Machine-learning estimates, not calculations

With ML-estimated HSE06, we obtain for a nearest-neighbor pair of the O vacancy and substitutional C on the O sublattice in θ-Al2O3 (remark: shallow levels aren't counted) a ε(+6/+5) measured down from the conduction band edge of 6.04 eV.
With surrogate HSE06, we obtain for a nearest-neighbor pair of substitutional Re on the Zn sublattice and a Be_Zn substitution in zinc-blende ZnS (remark: shallow levels aren't counted) a 0/-1 ionization level above the VBM of 3.02 eV.